Machine-learning estimates, not calculations

{"compound": "orthorhombic Cu3Ge(001)/hexagonal YCu5(10-10) interface", "method": "ML-predicted r2SCAN+rVV10", "work of separation [J/m²]": 3.2}
{"compound": "cubic InAs(110)/tetragonal GeO2(110) interface", "method": "ML-predicted r2SCAN+rVV10", "work of separation [J/m²]": 0.9}
{"compound": "trirutile ZnSb2O6(101)/rhombohedral FeBO3(10-11) interface", "method": "ML-predicted r2SCAN+rVV10", "work of separation [J/m²]": 1.6}
{"compound": "γ-Ni(111)/tetragonal AgInS2(110) interface", "method": "ML-predicted r2SCAN+rVV10", "remark": "this method failed a lab check: work of separation", "work of separation [J/m²]": 1.9}
{"compound": "tetragonal Hf2Ge(112)/tetragonal BaTe3(101) interface", "method": "ML-predicted r2SCAN+rVV10", "remark": "this method failed a lab check: work of separation", "work of separation [J/m²]": 2.2}
{"compound": "orthorhombic BaBr2(100)/SiO2(110) (I-42d) interface", "method": "ML-predicted r2SCAN+rVV10", "work of separation [J/m²]": 1.1}
{"compound": "CrSi2-type NbGe2(0001)/cubic ScAl3(100) interface", "method": "ML-predicted r2SCAN+rVV10", "work of separation [J/m²]": 2.8}
{"compound": "orthorhombic Pt2Ge3(201)/β-Mn-type Mo3Al2C(100) interface", "method": "ML-predicted r2SCAN+rVV10", "work of separation [J/m²]": 3.1}